Approximate values from a learned model for materials that may not exist (not first-principles results):

amorphous HfCaON (27.4 at.% Hf, 14.7 at.% Ca, 34.7 at.% O and 23.2 at.% N) by ML-r²SCAN with HSE06's shift (remark: a learned potential made the glass; this method failed a lab check) -> predicted Tauc gap 3.5 eV
Ca2O in P42/mnm by ML-r²SCAN -> predicted band gap 0.0 eV
AlGeTe3 in P3 by ML-r²SCAN and r²SCAN+rVV10 -> electronic permittivity 10
lanthanum zirconate (110)/rhombohedral alumina(01-12) by ML-r²SCAN+rVV10 with HSE06 band edges -> valence offset (film less substrate) 0.5 eV
magnesium pyrophosphate (Mg2P2O7) in C2/m by ML-HSE06 -> electronic permittivity 2.6
amorphous Se-In (4 at.% In, balance Se) by ML-r²SCAN (remark: a learned potential made the glass) -> static dielectric constant 9
LiTlMn2O6 in C2/m by ML-r²SCAN+U, with HSE06's ε∞ -> static permittivity 14
KMnCl3·2H2O in P-1 by ML-HSE06 -> electronic permittivity 2.5
ZrSn7O16 in Immm by ML-r²SCAN (remark: without LO-TO splitting) -> top optical phonon 777 cm-1
Zr2Ge in P6_3/mmc, neutral missing Zr atom, Zr-rich by ML-r²SCAN -> defect formation energy 2.1 eV
interface of In0.25Ga0.75As0.5Sb0.5 with In0.4375Ga0.5625Sb on a (001) InP substrate by ML-HSE06+SOC (remark: this method failed a lab check) -> electron barrier from the first layer into the second 0.3 eV
Fm-3m SrS(100) on Immm LiC(112), fit 3 by ML-r²SCAN+rVV10 with HSE06 band edges -> valence offset (film less substrate) 1.4 eV
RhCuZn2 in Cmme, (110) facet by ML-r²SCAN -> adsorption energy of OH by r2SCAN -0.3 eV
GaSiO2P in C2/m by ML-r²SCAN -> bulk modulus 96 GPa
TiW(111) [bcc (111)]/Sm2O2Se(01-11) Schottky contact by ML-r²SCAN+rVV10 with HSE06 band edges (remark: this method failed a lab check; 4f levels left out) -> electron barrier 0.7 eV
RaB4O7 in Pmn2_1 by ML-r²SCAN (remark: without LO-TO splitting) -> top optical phonon 1291 cm-1